Surrogate-model predictions

Task: estimate the ML-estimated DFT-HSE06 result for Li_i-Zn_Ge in Ge (germanium).
Answer: binding energy (positive if they attract) (Zn_Ge(-2) + Li_i(+1) → Zn_Ge–Li_i(-1)) 0.71 eV

Task: estimate the ML-predicted DFT-HSE06 result for Cl on S's site next to Lu on Mo's site in 2H-MoS2 [P63/mmc].
Answer: binding energy (positive if they attract) (Cl_S(0) + Lu_Mo(-1) → Cl_S–Lu_Mo(-1)) 0.33 eV

Q: What does ML-DFT-HSE06 give for H_i-W_B in h-boron nitride?
A: The binding energy (positive if they attract) (W_B(+1) + H_i(+1) → W_B–H_i(+2)) is 1.34 eV.

Task: estimate the estimated DFT-HSE06 result for Ta_Hf-Lu_Zr in monoclinic HfZrO4 (hafnium zirconate) [Pc, monoclinic] (alloy with ordered site occupancy).
Answer: binding energy (positive if they attract) (Lu_Zr(0) + Ta_Hf(+1) → Lu_Zr–Ta_Hf(+1)) 0.11 eV

Q: What does ML-predicted DFT-HSE06 give for Y_Al-B_Al in corundum (aluminium oxide)?
A: The binding energy (positive if they attract) (B_Al(0) + Y_Al(0) → B_Al–Y_Al(0)) is 0.43 eV.

Task: estimate the ML-estimated DFT-HSE06 result for Al_i-Y_Al in AlN (aluminium nitride).
Answer: binding energy (positive if they attract) (Y_Al(0) + Al_i(0) → Y_Al–Al_i(0)) 0.74 eV

Task: estimate the ML-DFT-HSE06 result for P_Si-La_C in 4H-carborundum.
Answer: binding energy (positive if they attract) (Fermi level at the conduction band's bottom) 1.55 eV

Q: What does ML-predicted DFT-HSE06 give for N_i-Zr_Ga in GaN (gallium(III) nitride)?
A: The binding energy (positive if they attract) (Zr_Ga(+1) + N_i(-1) → Zr_Ga–N_i(0)) is 1.51 eV.

Task: estimate the ML-estimated DFT-HSE06 result for Ni_i-F_O in monoclinic hafnium dioxide [P21/c, monoclinic].
Answer: binding energy (positive if they attract) (F_O(+1) + Ni_i(+1) → F_O–Ni_i(+2)) -0.18 eV

Task: estimate the estimated DFT-HSE06 result for K_i-Hf_Ga in β-gallia.
Answer: binding energy (positive if they attract) (Hf_Ga(+1) + K_i(+1) → Hf_Ga–K_i(+2)) -0.34 eV

Q: What does estimated DFT-HSE06 give for N_i-Na_Zr in m-zirconium oxide?
A: The binding energy (positive if they attract) (Na_Zr(-3) + N_i(+1) → Na_Zr–N_i(-2)) is 1.58 eV.

Task: estimate the surrogate DFT-HSE06 result for Hf on La's site next to interstitial C in hexagonal La2O3 [P-3m1].
Answer: binding energy (positive if they attract) (between neutral defects) 2.22 eV

Task: estimate the ML-DFT-HSE06 result for Se on As's site next to Si on Ga's site in CuAu-I ordered InGaAs2 [P-4m2] (an ordered alloy).
Answer: binding energy (positive if they attract) (between neutral defects) -0.44 eV

Task: estimate the ML-DFT-HSE06 result for Zr_In-S_P in InP (indium(III) phosphide).
Answer: binding energy (positive if they attract) (S_P(+1) + Zr_In(+1) + 2 e⁻ → S_P–Zr_In(0)) -0.3 eV

Task: estimate the ML-DFT-HSE06 result for Li_La-La_O in rhombohedral lanthanum aluminum oxide [R-3c, rhombohedral].
Answer: binding energy (positive if they attract) (La_O(+5) + Li_La(-2) → La_O–Li_La(+3)) 3.53 eV

Task: estimate the ML-estimated DFT-HSE06 result for S on As's site next to interstitial Ni in zinc-blende GaAs [F-43m].
Answer: binding energy (positive if they attract) (S_As(+1) + Ni_i(0) → S_As–Ni_i(+1)) 0.09 eV

Task: estimate the surrogate DFT-HSE06 result for Zn_In-Ta_In in monoclinic InGaZnO4 (indium gallium zinc oxide) [P2/m, monoclinic] (alloy with ordered site occupancy).
Answer: binding energy (positive if they attract) (between neutral defects) 3.15 eV

Task: estimate the ML-predicted DFT-HSE06 result for Na_i-In_C in cubic diamond (carbon).
Answer: binding energy (positive if they attract) (Fermi level at the valence band's top) 0.56 eV

Task: estimate the surrogate DFT-HSE06 result for Ge on Si's site next to Ti on Hf's site in HfSiO4 [I41/amd].
Answer: binding energy (positive if they attract) (Ge_Si(0) + Ti_Hf(-1) → Ge_Si–Ti_Hf(-1)) 0.11 eV

Q: What does ML-estimated DFT-HSE06 give for Y_Sn-Si_Sn in α-stannous oxide?
A: The binding energy (positive if they attract) (between neutral defects) is 0.18 eV.

Task: estimate the ML-estimated DFT-HSE06 result for Sn_Ga-Cd_Ga in GaP (gallium(III) phosphide).
Answer: binding energy (positive if they attract) (Cd_Ga(-1) + Sn_Ga(+1) → Cd_Ga–Sn_Ga(0)) 0.34 eV

Task: estimate the estimated DFT-HSE06 result for Cu_i-Cl_O in bixbyite yttrium(III) oxide.
Answer: binding energy (positive if they attract) (Cl_O(+1) + Cu_i(+2) → Cl_O–Cu_i(+3)) -0.29 eV

Q: What does surrogate DFT-HSE06 give for In_Si-Ag_Si in Si (elemental silicon)?
A: The binding energy (positive if they attract) (Ag_Si(+1) + In_Si(-1) → Ag_Si–In_Si(0)) is 1.37 eV.

Q: What does surrogate DFT-HSE06 give for Al on Si's site next to As on O's site in alpha-quartz SiO2 [P3221]?
A: The binding energy (positive if they attract) (Al_Si(-1) + As_O(0) → Al_Si–As_O(-1)) is 0.22 eV.

Task: estimate the ML-DFT-HSE06 result for Mn_i-Zn_Si in β-trisilicon tetranitride [P63/m, hexagonal].
Answer: binding energy (positive if they attract) (Zn_Si(-1) + Mn_i(+2) → Zn_Si–Mn_i(+1)) 2.84 eV

Q: What does surrogate DFT-HSE06 give for Se_O-C_In in c-indium sesquioxide?
A: The binding energy (positive if they attract) (C_In(+1) + Se_O(+6) → C_In–Se_O(+7)) is 0.91 eV.

Q: What does ML-DFT-HSE06 give for H_i-Cl_O in bixbyite scandium(III) oxide?
A: The binding energy (positive if they attract) (Cl_O(0) + H_i(-1) → Cl_O–H_i(-1)) is 0.29 eV.

Q: What does ML-predicted DFT-HSE06 give for Ti_Sn-F_O in rutile stannic oxide [P42/mnm, tetragonal]?
A: The binding energy (positive if they attract) (F_O(+1) + Ti_Sn(0) → F_O–Ti_Sn(+1)) is 0.26 eV.

Task: estimate the ML-predicted DFT-HSE06 result for Li_i-Zn_Cd in CdTe (cadmium(II) telluride).
Answer: binding energy (positive if they attract) (Fermi level at the conduction band's bottom) 0.05 eV

Task: estimate the ML-DFT-HSE06 result for Na_Zn-I_O in ZnO (zinc(II) oxide).
Answer: binding energy (positive if they attract) (I_O(+2) + Na_Zn(-1) + 2 h⁺ → I_O–Na_Zn(+3)) 2.37 eV

Q: What does surrogate DFT-HSE06 give for H_i-Co_i in tetragonal strontium titanium oxide [I4/mcm, tetragonal]?
A: The binding energy (positive if they attract) (Fermi level at the host's own trapped hole's level) is 0.04 eV.

Q: What does ML-DFT-HSE06 give for Zr_Ce-Sr_Ce in ceria (cerium(IV) oxide) [Fm-3m, cubic]?
A: The binding energy (positive if they attract) (Sr_Ce(-2) + Zr_Ce(0) → Sr_Ce–Zr_Ce(-2)) is 0.28 eV.